Estimated by a model fitted to DFT

[ML-r²SCAN+rVV10] fcc Au (111) on orthorhombic Ag3AsS4 (010) (remark: this method failed a lab check: work of separation): work of separation = 0.9 J/m²
[ML-r²SCAN+rVV10] stannite Cu2CdGeTe4 (001) on δ-ZnCl2 (010): work of separation = 0.53 J/m²
[ML-r²SCAN+rVV10] litharge-type PbO (001) covered by Al (001) (remark: this method failed a lab check: a work of adhesion's change between two substrates): work of separation = 0.4 J/m²
[ML-r²SCAN+rVV10] hexagonal HfB2 (0001) on orthorhombic Nb3B4 (001): work of separation = 5.08 J/m²
[ML-r²SCAN+rVV10] hexagonal LaGa2 (10-11) on hexagonal Ho (10-10): work of separation = 2.24 J/m²
[ML-r²SCAN+rVV10] monoclinic Ti8Se3 (001) on tetragonal FeNi (001): work of separation = 3.42 J/m²
[ML-r²SCAN+rVV10] Fm-3m PtSn2(111) on Fm-3m PrH2(110): work of separation = 1.38 J/m²
[ML-r²SCAN+rVV10] Pmmn RuB2(001) on Pm-3m ScAl3(100): work of separation = 4.14 J/m²
[ML-r²SCAN+rVV10] hexagonal TaB2 (10-11) on perovskite Ti3AlC (110): work of separation = 4.46 J/m²
[ML-r²SCAN+rVV10] Pm-3m TmIn3(110) on Fd-3m NdPt2(110): work of separation = 2.9 J/m²
[ML-r²SCAN+rVV10] rhombohedral Ba2NF (01-12) on tetragonal ScVO4 (100): work of separation = 0.6 J/m²
[ML-r²SCAN+rVV10] cubic V3Ge (100) on orthorhombic SiS2 (110) (remark: this method failed a lab check: work of separation): work of separation = 1.35 J/m²